Q: What does ML-r2SCAN+rVV10 give for AgGa5Te8 in P-42m?
A: The m_e* is 0.222 mₑ.

Task: estimate the ML-r2SCAN+rVV10 result for non-crystalline yttrium zirconium oxynitride (Zr/(Y+Zr) = 0.42, N/(N+O) = 0.42) (remark: a learned potential made the glass).
Answer: gravimetric density 5.23 g cm⁻³

Task: estimate the ML-r2SCAN+rVV10 with HSE06 band edges result for La₂O₃(0001) [P3̄m1] deposited on CuInO₂(011̄2) [R3̄m], coincidence cell 2.
Answer: valence band discontinuity ΔE_v (positive if higher in La₂O₃) -1.45 eV

Task: estimate the ML-r²SCAN result for Sc2HfCu3 in Cmmm.
Answer: estimated band gap 0.00 eV

Q: What does ML-r²SCAN give for EuSi₂B₄Mo₂Os₄ in P4₂/n, no. 86?
A: The estimated band gap is 0.00 eV.

Q: What does ML-r2SCAN+rVV10 with HSE06 band edges give for I41/amd TiO2(101) on Cmcm Ta3N5(023)?
A: The valence band discontinuity ΔE_v (positive if higher in TiO₂) is -1.97 eV.

Task: estimate the ML-r²SCAN result for the (100) surface of Fe3CoGa in Cm.
Answer: E_vac − E_F 4.39 eV

Q: What does ML-r²SCAN give for Sr₂Zn₃Sb₂O₂ in I4/mmm, no. 139 (at T = 300 K)?
A: The lattice thermal conductivity κ_pure of isotopically pure material is 2.19 W m⁻¹ K⁻¹.

Q: What does ML-r²SCAN give for the neutral Sc vacancy in FrSc₅S₈ in C2/m, no. 12 (scandium chemical potential at its upper limit)?
A: The ΔE_f is 8.26 eV.

Q: What does ML-HSE06 + SOC give for Si₁₋ₓGeₓ (x = 0.90625)/Al₀.₈₁₂₅Ga₀.₁₈₇₅As₀.₈₇₅P₀.₁₂₅, strained to GaAs (110) (remark: this method failed a lab check)?
A: The conduction band discontinuity ΔE_c (positive if higher in Al₀.₈₁₂₅Ga₀.₁₈₇₅As₀.₈₇₅P₀.₁₂₅) is 0.10 eV.

Q: What does ML-r²SCAN give for non-crystalline silicon yttrium scandium oxynitride (Y/(Si+Y+Sc) = 0.2, Sc/(Si+Y+Sc) = 0.1, N/(N+O) = 0.3) (remark: a learned potential made the glass)?
A: The formation energy per atom is -2.54 eV atom⁻¹.

Q: What does ML-r2SCAN with HSE06's shift give for non-crystalline silicon zirconium oxynitride (Zr/(Si+Zr) = 0.38, N/(N+O) = 0.45) (remark: a learned potential made the glass; this method failed a lab check)?
A: The estimated optical gap E_opt from Tauc extrapolation is 3.71 eV.

Task: estimate the ML-HSE06 + SOC result for InₓGa₁₋ₓP (x = 0.5625)/In₀.₄₃₇₅Al₀.₁₂₅Ga₀.₄₃₇₅As, strained to GaAs (001) (remark: this method failed a lab check).
Answer: valence band discontinuity ΔE_v (positive if higher in In₀.₅₆₂₅Ga₀.₄₃₇₅P) -0.54 eV

Task: estimate the ML-r²SCAN result for Cu₅In₇ in I4mm, no. 107.
Answer: electron-phonon resistivity at 300 K 9.1 micro-ohm cm

Q: What does ML-r2SCAN+U give for W₃O₆(BO₃)₂ in P1, no. 1?
A: The estimated band gap is 2.29 eV.

Task: estimate the ML-r2SCAN with HSE06 band edges result for substitutional In on the U site in UTe₁₅O₄₈ in R3̄, no. 148 (remark: further charges may be stable).
Answer: (0/-) thermodynamic transition level above the valence band edge 1.37 eV

Task: estimate the ML-r2SCAN+rVV10 with HSE06 band edges result for Al on Hf's site in HfS2 in P63/mmc (remark: further charges may be stable).
Answer: (0/-) thermodynamic transition level above the valence band edge 0.33 eV

Q: What does ML-r²SCAN give for Cs₂U₂As₃N₃O₂₂ in P3̄m1, no. 164?
A: The effective mass (holes) is 13.8 mₑ.

Q: What does ML-HSE06 + SOC give for In₀.₀₆₂₅Al₀.₉₃₇₅As₀.₃₁₂₅P₀.₆₈₇₅/In₀.₀₆₂₅Al₀.₉₃₇₅As₀.₅₆₂₅Sb₀.₄₃₇₅, strained to InAs (110) (remark: this method failed a lab check)?
A: The valence band discontinuity ΔE_v (positive if higher in In₀.₀₆₂₅Al₀.₉₃₇₅As₀.₃₁₂₅P₀.₆₈₇₅) is -0.36 eV.

Q: What does ML-r²SCAN give for the TaWSi(100) surface in Pnma, no. 62?
A: The E_vac − E_F is 4.53 eV.

Task: estimate the ML model of a dielectric-dependent hybrid + SOC result for β-Ga₂O₃/β-Al₀.₇₅In₀.₅Ga₀.₇₅O₃, strained to β-Al₀.₅In₀.₅GaO₃ (010) (remark: this method failed a lab check).
Answer: conduction band discontinuity ΔE_c (positive if higher in β-Al₀.₇₅In₀.₅Ga₀.₇₅O₃) 0.09 eV

Task: estimate the ML-r2SCAN+rVV10 result for a Co(110) [Fm3̄m]/PtAl(110) [P2₁3] stack (remark: this method failed a lab check).
Answer: interface separation energy 3.99 J/m2

Q: What does ML-r²SCAN give for V₃BiAu₃O₁₁ in Pmc2₁, no. 26?
A: The modulus of elasticity in shear is 25.3 GPa.

Task: estimate the ML-r²SCAN result for Ca₃AlN in Cmcm, no. 63.
Answer: orientation-averaged linear expansion coefficient α(300 K) 15.3 ppm/K